Estimates, from a fitted model

For each compound: ML-estimated volume per atom [Å³ per atom]; ML-estimated shear modulus [GPa]; ML-estimated melting temperature T_m [K]; ML-estimated thermal conductivity λ [W m⁻¹ K⁻¹]
AlH15N5Br3 = 11.42, 9.0, 470, 1.5
Dy2Sn16I7 = 32.5, 13.8, 770, 4.5
Cs2KCuH6 = 19.26, 9.5, 640, 1.1
GdPt5 = 17.63, 83, 2200, 26
Rb2Ba3Se4O16 = 16.89, 18.7, 1100, 1.3
Cs2AgAl3F12 [R-3m] = 14.67, 24.5, 920, 1.3
BaTeN2O = 21.4, 16.3, 970, 1.7
F2Sc = 12.57, 40.6, 1400, 7.9
RhBAs = 12.64, 77, 1400, 14
KDyZr2CuC2O9 = 13.05, 37.2, 1500, 1.9
Rb0.8K0.2HoMo2S8 = 25.7, 11.4, 1100, 1.4
K8AlAu3O4 = 24.8, 12.1, 950, 1.0
Rb2CsDyI6 = 48.8, 5.1, 930, 0.43
Ba3Sr4Fe3O9F5 = 15.16, 40.3, 1600, 2.8
CuInRh2 = 14.63, 62, 1600, 70
Sr2Mn3As7Pt9 = 17.70, 40.9, 1300, 5.3
K4Be3P3S12Cl = 23.8, 11.9, 1000, 1.4
NaYSbLiO5 = 12.08, 55, 1700, 2.4
Cl7Cs3Ti [P4/mbm] = 32.5, 6.4, 740, 0.49
ZrC0.8Si0.2 = 14.19, 136, 3000, 26
YSi2Zr2 [I4/mmm] = 20.2, 68, 2300, 22
SrY2MnO6 = 12.43, 76, 2200, 2.1
Na3AgSnSe4 = 26.2, 10.6, 900, 0.50
RbDy2AgSe4 = 27.0, 23.9, 1500, 1.1